Estimated by a model fitted to DFT

Crystal & Method & Remark & Work of interfacial separation [J/m2] \\
\hline
TaN(10-11) [P-62m]/SnO(001) stack & ML-predicted r²SCAN+rVV10 & this method failed a lab check: work of separation & 0.92 \\